Properties predicted by machine learning for materials that may not exist.

ML-r2SCAN+rVV10 shifted to the HSE06 gap run on CsNp₂SbS₈ (Cm) finished: birefringence at 589 nm = 0.47
ML-r2SCAN shifted to the HSE06 gap run on In₃IrO₇ (Cmcm) finished: birefringence at 589 nm = 0.68
ML-r2SCAN shifted to the HSE06 gap run on TiGe₂Bi₆O₁₅ (P1) finished: birefringence at 589 nm = 0.063
ML-r2SCAN shifted to the HSE06 gap with spin–orbit coupling run on K₂CsSbF₆ (Imm2) finished: birefringence at 589 nm = 0.040
ML-r2SCAN shifted to the HSE06 gap run on Na₃Li₃Tl₂O₁₆ (P-1) finished: birefringence at 589 nm = 0.204
ML-r2SCAN shifted to the HSE06 gap run on CdReO₄Br (C2/m) finished: birefringence at 589 nm = 0.050
ML-r2SCAN+rVV10 shifted to the HSE06 gap run on Fr₂RaCl₄ (I4/mmm) finished: birefringence at 589 nm = 0.0095
ML-r2SCAN shifted to the HSE06 gap run on CaTeO₄ (Pbcn) finished: birefringence at 589 nm = 0.051
ML-r2SCAN shifted to the HSE06 gap run on Li4Hf3Se8 (R-3m) finished: birefringence at 589 nm = 0.66
an ML model of an independent-particle absorption spectrum (r2SCAN+rVV10, shifted to HSE06's gap) run on ZnIn₄Te₄Se₃ (Imm2) finished: birefringence at 589 nm = 0.207
ML-r2SCAN+rVV10 shifted to the HSE06 gap run on KInSe2 (C2/c) finished: birefringence at 589 nm = 0.101
ML-r2SCAN+U shifted to the HSE06 gap run on SrCa₃Pd₄Pb₄O₂₀ (P-1) finished: birefringence at 589 nm = 0.152
ML-r2SCAN+rVV10 shifted to the HSE06 gap run on C₁₈H₁₈FNO (P-1) finished: birefringence at 589 nm = 0.36
ML-r2SCAN+rVV10 shifted to the HSE06 gap run on Cs₂MnTe₂ (Ibam) finished: birefringence at 589 nm = 0.142
ML-r2SCAN+U shifted to the HSE06 gap run on BaNiRu2O8 (C2/m) finished: birefringence at 589 nm = 0.174
ML-r2SCAN+rVV10 shifted to the HSE06 gap run on C18F24Fe2 (P-1) finished: birefringence at 589 nm = 0.147